Learned estimates of DFT results for materials that may not exist (not calculations)

1. SrGa₂P₂ (#14), (010) face, from the bulk band edges: ML-r²SCAN+rVV10 ionization potential 4.18 eV
2. Ra₃Ca₁₀Be₂Sb₁₀ (#54), (101) face, from the bulk band edges: ML-DFT-HSE06 ionization potential 3.53 eV
3. TeO3 (P4/nmm), (101) surface, from the bulk band edges: ML-DFT-r2SCAN ionization potential 8.74 eV
4. Cs₆Ag₄Mo₃W₂O₂₀ (#4), (102) face, from the bulk band edges: ML-r²SCAN+rVV10 ionization potential 4.81 eV
5. CdSiAsP (#9), (010) face, from the bulk band edges: ML-DFT-HSE06 ionization potential 5.55 eV
6. CaLaFeO₄ (#129), (001) face, from the bulk band edges: ML-DFT-HSE06 ionization potential 5.00 eV
7. Ca2O(TeO4) (C2/m), (001) surface, from the bulk band edges: ML-DFT-r2SCAN ionization potential 6.22 eV
8. Zn₂HfO₄ (#31), (210) face, from the bulk band edges: ML-DFT-r2SCAN ionization potential 6.51 eV
9. Li2MgSiO4 (Pc), (010) surface, from the bulk band edges: ML-DFT-r2SCAN ionization potential 6.53 eV
10. K2NaP (P63/mmc), (0001) surface, from the bulk band edges: ML-r²SCAN+rVV10 ionization potential 1.87 eV
11. La₄Hf₂GeO₁₂ (#165), (0001) face, from the bulk band edges: ML-DFT-r2SCAN ionization potential 5.44 eV
12. LiZnTaO4 (P4322), (001) surface, from the bulk band edges: ML-DFT-r2SCAN ionization potential 6.90 eV
13. Y2CrIn3N6 (Fmmm), (010) surface, from the bulk band edges: ML-DFT-r2SCAN ionization potential 3.80 eV
14. Sr₂Al₂O₅ (#46), (110) face, from the bulk band edges: ML-DFT-HSE06 ionization potential 4.23 eV
15. Sr₅As₂OSe (#123), (101) face, from the bulk band edges: ML-DFT-HSE06 ionization potential 2.60 eV
16. Rb₃AgGe₄ (#167), (101̄4) face, from the bulk band edges: ML-DFT-HSE06 ionization potential 2.85 eV
17. Lu₃B₅O₁₂ (#53), (010) face, from the bulk band edges: ML-DFT-HSE06 ionization potential 7.87 eV
18. MgCdFe₄O₈ (#160), (022̄1) face, from the bulk band edges: ML-r²SCAN+U ionization potential 5.77 eV
19. BaLaAgO₃ (#11), (213̄) face, from the bulk band edges: ML-DFT-r2SCAN ionization potential 4.05 eV
20. K₃YbV₂O₈ (#15), (201̄) face, from the bulk band edges: ML-DFT-HSE06 ionization potential 6.52 eV
21. Ag2Fe(PO4)2·4H2O (P-1), (011) surface, from the bulk band edges: ML-DFT-HSE06 ionization potential 6.54 eV
22. Ba2MnAl6O12 (R-3), (10-11) surface, from the bulk band edges: ML-DFT-HSE06 ionization potential 5.26 eV
23. Rb₂CaCr₂O₈ (#166), (011̄2) face, from the bulk band edges: ML-DFT-r2SCAN ionization potential 6.98 eV
24. Sc2WO6 (P2/c), (102) surface, from the bulk band edges: ML-DFT-HSE06 ionization potential 8.51 eV
25. HgZrOF₄ (#57), (100) face, from the bulk band edges: ML-DFT-HSE06 ionization potential 8.92 eV
26. AlMo₄Te₄Se₄ (#216), (110) face, from the bulk band edges: ML-DFT-HSE06 ionization potential 5.33 eV
27. La₂Mn₃Sb₄S₁₂ (#2), (1̄31) face, from the bulk band edges: ML-DFT-r2SCAN ionization potential 5.03 eV
28. Sr₂VNbO₆ (#225), (111) face, from the bulk band edges: ML-DFT-r2SCAN ionization potential 3.19 eV
29. Ti₃Si₃Te₁₈S (#2), (001) face, from the bulk band edges: ML-r²SCAN+rVV10 ionization potential 4.94 eV
30. SrIn₂P₂ (#11), (100) face, from the bulk band edges: ML-r²SCAN+rVV10 ionization potential 4.22 eV
31. Ca₈ZnP₆ (#193), (101̄0) face, from the bulk band edges: ML-DFT-HSE06 ionization potential 3.69 eV
32. Be₃CoSe₄ (#215), (310) face, from the bulk band edges: ML-DFT-HSE06 ionization potential 6.48 eV